Formula & Theory & Barrier height ΦBn [eV] \\
\hline
Y(0001) on Al2O3(01−12) (corundum structure) & ML-r²SCAN+rVV10 with HSE06 band edges & 3.0 \\
TiAl (101) on an YOF (0001) substrate & ML-r²SCAN+rVV10 with HSE06 band edges & 2.1 \\
TiAl (101) on a PbF2 (110) substrate & ML-r²SCAN+rVV10 with HSE06 band edges & 2.0 \\
Ir (001) on a 4H-structured SiC (11−20) substrate & ML-r²SCAN+rVV10 with HSE06 band edges & 1.8 \\
NiAl (110) on a NaCl (110) substrate & ML-r²SCAN+rVV10 with HSE06 band edges & 3.0 \\
Co (0001) on an Y2SiO5 (001) substrate & ML-r²SCAN+rVV10 with HSE06 band edges & 3.2 \\
Sb (0001) on a Ta3N5 (110) substrate & ML-r²SCAN+rVV10 with HSE06 band edges & 0.6 \\
Au (001) on a CaF2 (111) substrate & ML-r²SCAN+rVV10 with HSE06 band edges & 4.6 \\
Tl(0001) on KTaO3(110) (cubic perovskite structure) & ML-r²SCAN+rVV10 with HSE06 band edges & -0.5 \\
Ag(111) on KBr(110) (rock salt structure) & ML-r²SCAN+rVV10 with HSE06 band edges & 2.4 \\
RuAl (110) on a MgTiO3 (0001) substrate & ML-r²SCAN+rVV10 with HSE06 band edges & 1.5 \\
Ag(001) on LaPO4(001) (monazite structure) & ML-r²SCAN+rVV10 with HSE06 band edges & 3.1 \\
Pb(111) on GeO2(100) (rutile structure) & ML-r²SCAN+rVV10 with HSE06 band edges & -0.3 \\
Ir (111) on a CaO (001) substrate & ML-r²SCAN+rVV10 with HSE06 band edges & 3.3 \\
CuZn (110) on a ZnF2 (110) substrate & ML-r²SCAN+rVV10 with HSE06 band edges & 1.3 \\
Ag (111) on a β-gallia-structured Ga2O3 (100) substrate & ML-r²SCAN+rVV10 with HSE06 band edges & 0.5 \\
CuAu (101) on an Al2SiO5 (101) substrate & ML-r²SCAN+rVV10 with HSE06 band edges & 3.1 \\
Ni(111) on ZnO(10−10) (wurtzite structure) & ML-r²SCAN+rVV10 with HSE06 band edges & 0.3 \\
Sb (0001) on a polar orthorhombic hafnia-structured ZrO2 (210) substrate & ML-r²SCAN+rVV10 with HSE06 band edges & 2.5 \\
Ni (111) on a SrF2 (110) substrate & ML-r²SCAN+rVV10 with HSE06 band edges & 4.0 \\
Al3Sc(111) on Sr2TiO4(001) (K2NiF4 structure) & ML-r²SCAN+rVV10 with HSE06 band edges & -0.1 \\
NiAl(110) on Li2CO3(001) (zabuyelite structure) & ML-r²SCAN+rVV10 with HSE06 band edges & 3.9 \\
Os(0001) on BAs(110) (zinc blende structure) & ML-r²SCAN+rVV10 with HSE06 band edges & 1.4 \\
In(101) on PbWO4(001) (scheelite structure) & ML-r²SCAN+rVV10 with HSE06 band edges & 0.9 \\
Tl (0001) on a CaF2 (110) substrate & ML-r²SCAN+rVV10 with HSE06 band edges & 3.9 \\
Ti (0001) on a Sc2Si2O7 (110) substrate & ML-r²SCAN+rVV10 with HSE06 band edges & 1.4 \\
TiAl (101) on a Sc2O3 (110) substrate & ML-r²SCAN+rVV10 with HSE06 band edges & 1.4 \\
Ca (111) on a MgF2 (110) substrate & ML-r²SCAN+rVV10 with HSE06 band edges & 1.6 \\
Pt3Sn(111) on Nb2O5(111) (B-type pentoxide structure) & ML-r²SCAN+rVV10 with HSE06 band edges & 0.9 \\
Ce (001) on an YVO4 (110) substrate & ML-r²SCAN+rVV10 with HSE06 band edges & 0.3 \\
Ni (111) on an YAlO3 (001) substrate & ML-r²SCAN+rVV10 with HSE06 band edges & 3.5 \\
Os (0001) on an YVO4 (100) substrate & ML-r²SCAN+rVV10 with HSE06 band edges & 0.6 \\